## film of a-Ho₀.₈Zr₀.₂O₁.₆ on 4H-SiC
ML-r2SCAN with hybrid band edges results
remark: a learned potential made the glass; this method failed a lab check; 4f levels left out
electron tunneling barrier: 0.1 eV

## Cd₃Zn₇B₁₂ [#187]
ML-r2SCAN results
bulk elastic modulus: 117 GPa

## PbZrO₄ [#88]
ML-r2SCAN results
me*: 0.4 m_0

## LaGdSc₂Ge₂O₂ [#129]
ML-r2SCAN results
predicted VBM–CBM gap: 0.0 eV

## double perovskite Ba₂CaTeO₆
ML-r2SCAN results
remark: without LO-TO splitting
highest optical phonon frequency at Γ: 759 1/cm

## YMn₂O₅ [#55], (011) facet, from the bulk band edges
ML-r2SCAN+U results
valence band maximum below the vacuum level: 5.8 eV

## La₃BiO₇ [#63]
ML-r2SCAN results
remark: without LO-TO splitting
highest optical phonon frequency at Γ: 638 1/cm

## Ag4CdFe2TiO8 [C2/m], neutral Cd vacancy, Cd-rich
ML-r2SCAN results
formation energy E_f: 3.5 eV

## film of a-Ta₀.₉Be₀.₁O₂.₃₅ on 1L-WSe₂
ML-r2SCAN with hybrid band edges results
remark: a learned potential made the glass; this method failed a lab check
electron tunneling barrier: 0.3 eV

## Mn₂InCr₃Se₈ [#166], neutral V_In, In-rich limit
ML-r2SCAN+rVV10 results
formation energy E_f: 3.2 eV

## SrBaSi [Pnma], neutral Si vacancy, Si-rich
ML-r2SCAN results
formation energy E_f: 2.1 eV

## ScPd₃(111) (Pm3̄m) on Rb₂Se(111) (Fm3̄m)
ML-r2SCAN+rVV10 with HSE06 band edges results
remark: this method failed a lab check
Schottky barrier Φn: 0.3 eV

## LuMoN₃ [#15], (021) facet, from the bulk band edges
ML-r2SCAN+rVV10 results
valence band maximum below the vacuum level: 6.0 eV

## CuH₂S₄O₁₄ [#14]
ML-r2SCAN+rVV10 results
predicted VBM–CBM gap: 1.6 eV

## ScAc(AsO₄)₂ [#119], 300 K
ML-r2SCAN results
kL (no isotope scattering): 5 W/m-K

## Mn₂VGa [#225]
ML-HSE06 results
predicted VBM–CBM gap: 0.0 eV

## C22H18N4O6 [P-1], interstitial N
ML-HSE06 results
remark: further charges may be stable
trap level Et − Ev (+/0): 0.9 eV

## ScGa₄P₅ [#82], (001) facet
ML-r2SCAN results
surface energy per unit area: 0.9 J/m2

## K₃Rb₉Re₂P₈ [#166]
ML-r2SCAN results
predicted VBM–CBM gap: 0.2 eV

## CaTiO₃(100) (Pnma)/W(100) (Pm3̄n)
ML-r2SCAN+rVV10 results
remark: this method failed a lab check
ideal work of separation (W_sep): 2.4 J/m2

## Ho₄Ge₃PtO₁₄ [#1]
ML-r2SCAN results
me*: 4 m_0

## MgTa₂Ir₃Sb₃ [#9], C_Sb
ML-DD-RSH-CAM results
remark: further charges may be stable
trap level Et − Ev (0/-): 0.5 eV

## MnIn₂SnO₆ [#146], (31̄2̄1) facet, from the bulk band edges
ML-r2SCAN+U results
valence band maximum below the vacuum level: 6.0 eV

## BiTe₂Se₆ [#12]
ML-r2SCAN results
bulk elastic modulus: 23 GPa

## Hf₁₇Ga₃Re₁₂Ag₈ [#187]
ML-r2SCAN results
predicted VBM–CBM gap: 0.0 eV

## Ti4N5 [I4/m], (110) surface
ML-LDA results
workfunction: 4.1 eV

## SrUO4 [C2/m]
ML-HSE06 results
predicted VBM–CBM gap: 3.5 eV

## La2MgPd4W3 [P-4m2], (111) surface
ML-r2SCAN results
surface energy per unit area: 1.5 J/m2

## a-Si₂₂.₇Al₁₅.₄O₄₈.₉N₁₃
ML-HSE06 results
remark: a learned potential made the glass
predicted band gap (tail states included): 4.7 eV

## LiAlGe(100) (F4̄3m) covered by GaN(110) (F4̄3m)
ML-r2SCAN+rVV10 with HSE06 band edges results
valence band offset ΔEv (positive if lower in the substrate): -2.4 eV

## AlAs₁₋ₓPₓ (x = 0.4375)/Si₁₋ₓGeₓ (x = 0.65625) heterostructure (substrate: Al₀.₆₈₇₅Ga₀.₃₁₂₅As(001))
ML-HSE06 with spin–orbit coupling results
remark: this method failed a lab check
conduction band offset ΔEc (positive if lower in the first layer): 0.1 eV

## Zn₂MgZrS₅ [#1]
ML-r2SCAN results
high-frequency dielectric constant ε∞: 6.4